Q: What does ML-r²SCAN give for YFePtLi₂ in I4̄m2?
A: The Drude plasma frequency is 2.90 eV.

Q: What does ML-r²SCAN give for LuMg₅ZrAg₅Rh₆ in Cmmm?
A: The Drude plasma frequency is 3.97 eV.

Q: What does ML-r²SCAN give for Pt₈InAl₂ in R3?
A: The Drude plasma frequency is 3.02 eV.

Task: estimate the ML-r²SCAN result for Y₄Co₃C₅ in C2/m.
Answer: Drude plasma frequency 1.67 eV

Task: estimate the ML-r²SCAN result for Ag₂YPd₂ in P4/mbm.
Answer: Drude plasma frequency 4.26 eV

Task: estimate the ML-r²SCAN result for Sn2SbTe in P4122.
Answer: Drude plasma frequency 4.50 eV

Q: What does ML-r²SCAN give for Sr₂IrB₁₀ in P6₃/m?
A: The Drude plasma frequency is 2.33 eV.

Task: estimate the ML-r²SCAN result for Rb₃Ag₈Ge₆ in C2/m.
Answer: Drude plasma frequency 2.95 eV

Q: What does ML-r²SCAN give for Y₆RhSe₃S₂ in C2/m?
A: The Drude plasma frequency is 2.54 eV.

Q: What does ML-r²SCAN give for Zn₂CoY in Imm2?
A: The Drude plasma frequency is 2.82 eV.

Task: estimate the ML-r²SCAN result for Ca2Rh4PdSb3 in P-4m2.
Answer: Drude plasma frequency 3.08 eV

Q: What does ML-r²SCAN give for NiCuAs in P4/nmm?
A: The Drude plasma frequency is 5.59 eV.

Q: What does ML-r2SCAN+rVV10 give for Y28SnTe16As9Se3 in R-3m?
A: The Drude plasma frequency is 2.92 eV.

Task: estimate the ML-r²SCAN result for Hf2TiNi3PdP4 in Cm.
Answer: Drude plasma frequency 1.03 eV

Task: estimate the ML-r²SCAN result for AlScGe2 in Pnma.
Answer: Drude plasma frequency 2.92 eV

Task: estimate the ML-r²SCAN result for Mn2Ni3Si3 in Cmcm.
Answer: Drude plasma frequency 2.54 eV

Task: estimate the ML-r²SCAN result for PdGa₈ in I4/mmm.
Answer: Drude plasma frequency 8.81 eV

Task: estimate the ML-r²SCAN result for LaPtGa₂Si in I4mm.
Answer: Drude plasma frequency 4.35 eV

Q: What does ML-r²SCAN give for BaSr₈Th₃Ag₁₂ in C2/c?
A: The Drude plasma frequency is 2.43 eV.

Task: estimate the ML-r²SCAN result for SmMoMnGe2 in P4/nmm.
Answer: Drude plasma frequency 2.29 eV

Q: What does ML-r²SCAN give for Mg₂Rh₅Al₂Sb in P4/mbm?
A: The Drude plasma frequency is 3.50 eV.

Q: What does ML-r²SCAN give for Eu₂Pd₂O₇ in Fd3̄m?
A: The Drude plasma frequency is 0.79 eV.

Q: What does ML-r²SCAN give for Pd₄AlSb in Pnma?
A: The Drude plasma frequency is 3.90 eV.

Q: What does ML-r²SCAN give for CeZn₂CuNi₂Rh in C2/m?
A: The Drude plasma frequency is 3.10 eV.